Rough figures, taken from calculations and perturbed at random.

Using approximate DFT-r2SCAN, we find that the unrelaxed work of separation for largely disordered PdY on a-HfSiO$_4$, with 7 O/nm² at the interface (remark: a learned potential made the glass) is 2.5 J/m².
Turning to Hf(0001)/monolayer PtSe$_2$, the approximate r2SCAN+rVV10 unrelaxed work of separation amounts to 2.6 J/m².
Applied to monolayer MoSe2 on Ag(111), approximate r2SCAN+rVV10 gives the unrelaxed work of separation as 0.88 J/m².
The predicted unrelaxed work of separation for Ga(010)/monolayer BiOCl, using approximate r2SCAN+rVV10, is 0.3 J/m².
Evaluating the unrelaxed work of separation for crystalline MoC on a-Al$_2$O$_3$, with 7 O/nm² at the interface (remark: a learned potential made the glass) with approximate DFT-r2SCAN gives about 2.01 J/m².
Here the unrelaxed work of separation for Cd(10-10)/monolayer HfSe$_2$ is given by approximate r2SCAN+rVV10 as 0.14 J/m².
Note that the approximate DFT-r2SCAN unrelaxed work of separation for crystalline VZrN$_2$ on a-HfO$_2$ (remark: a learned potential made the glass) is 2.52 J/m².
